Rough figures, taken from calculations and perturbed at random

crystal  symmetry  system  method  migration barrier for 3D percolation [eV]
diamond-cubic elemental silicon  Fd3̄m  diffusion of the N_Si-V_Si complex, -1 charge state, unpaired electrons: 2  approximate HSE06 hybrid DFT  2.49